Machine-learning estimates, not calculations

Q: What does surrogate r2SCAN+rVV10 give for cubic Pd(110) grown on trigonal Rb2PtC2(10-10) (remark: this method failed a lab check: work of separation)?
A: The work of separation (WoS) is 0.65 J/m^2.

Q: What does surrogate r2SCAN+rVV10 give for P63/mmc RhTe(10-10) on R-3m LiPb(10-11)?
A: The work of separation (WoS) is 1.21 J/m^2.